Within ML-r2SCAN meta-GGA, NbWCoRh₅ (P3m1) is found to have a bulk modulus of 267 GPa.
Pm3̄m LaB₆(111) grown on Fd3̄m Gd₂Ti₂O₇(110) was studied in ML-r2SCAN+rVV10 (remark: this method failed a lab check), where its work of separation equals 0.9 J/m².
Within ML-r2SCAN+rVV10, AgC3Te2F4H3 (P-1) is found to have a hole mass of 1.1 m_e.
an amorphous SiO₂/HfO₂ gate stack with 75% Tm–25% Sc oxide dipole layer was studied in ML-r2SCAN meta-GGA (remark: a learned potential made the glass; this method failed a lab check; the HfO2 is largely crystalline), where its threshold shift equals -0.23 V.